Task: estimate the ML-r²SCAN+rVV10 result for WSbO₅ (P1̄).
Answer: predicted band gap 1.65 eV

Q: What does ML-r²SCAN with hybrid band edges give for amorphous Er0.7Mg0.3O1.16N0.13 on Si (remark: a learned potential made the glass; this method failed a lab check; 4f levels left out)?
A: The electron tunneling barrier is 1.46 eV.

Task: estimate the ML-r²SCAN+rVV10 result for amorphous 72.6ZnO·17.8Al₂O₃·9.6In₂O₃ (remark: a learned potential made the glass).
Answer: ΔEf -2.09 eV/atom

Q: What does ML-r²SCAN+rVV10 give for B4H4CoN2O6V2 (C2/c)?
A: The electron band mass is 10.2 m0.

Q: What does ML-r²SCAN give for the (01-12) surface of SrCu2Zn (R-3m)?
A: The surface energy σ is 0.98 J m-2.

Task: estimate the ML-r²SCAN+U result for MnScWO₆ (P4₂nm) (temp. 300 K).
Answer: lattice thermal conductivity κl in the absence of isotopic disorder 8.0 W/(m K)

Q: What does ML-r²SCAN give for PbBiAuS₃ (R3m)?
A: The predicted band gap is 1.16 eV.

Task: estimate the ML-r²SCAN with HSE06's shift result for amorphous 66In₂O₃·22Ta₂O₅·12Al₂O₃ (remark: a learned potential made the glass; this method failed a lab check).
Answer: predicted Tauc band gap 3.33 eV

Task: estimate the ML-r²SCAN+rVV10 result for amorphous Hf82Al10Mg8 oxynitride with 19% N (remark: a learned potential made the glass).
Answer: ΔEf -3.23 eV/atom

Q: What does ML-r²SCAN give for the (100) surface of BaHfSi2O7 (P21/c)?
A: The surface energy σ is 0.95 J m-2.

Q: What does ML-r²SCAN with HSE06's shift give for amorphous Te54Bi26Ga20 oxide (remark: a learned potential made the glass; this method failed a lab check)?
A: The predicted Tauc band gap is 3.66 eV.

Task: estimate the ML-r²SCAN+rVV10 result for a Mg(0001)/Al-ended Ti₂AlC(0001) (211 MAX type) stack (remark: this method failed a lab check).
Answer: interfacial work of separation 1.66 J m-2